Ag$_{2}$GaBTe$_{4}$ in I$\bar{4}$, No. 82 | ML-HSE06 | clamped-ion dielectric permittivity ε(∞) 9.0
NiInAlTe$_{3}$ in P2$_{1}$/m, No. 11 | ML-r²SCAN+rVV10 | plasma frequency 1.88 eV
Sr$_{2}$HfSnN$_{4}$ in I$\bar{4}$, No. 82 | ML-evGW0 | estimated band gap 3.44 eV
body-centered tetragonal In(110)/cubic MnSe(100) interface | ML-r²SCAN+rVV10 with HSE06 band edges (remark: this method failed a lab check) | Schottky barrier Φ$_{n}$ 1.37 eV
La2IrSi3 in Pmm2 | ML-r²SCAN | E$_{form}$ -0.94 eV per atom
Rb$_{2}$NaCoH$_{6}$ in P$\bar{3}$m1, No. 164 | ML-HSE06 | estimated band gap 4.32 eV
Cu3Au(111) on YF3(001) (β-YF3 structure) | ML-r²SCAN+rVV10 with HSE06 band edges | Schottky barrier Φ$_{n}$ 4.62 eV
Rh(111)/monolayer GeSe contact | ML-r²SCAN+rVV10 with HSE06 band edges (remark: this method failed a lab check) | Schottky barrier Φ$_{n}$ 0.79 eV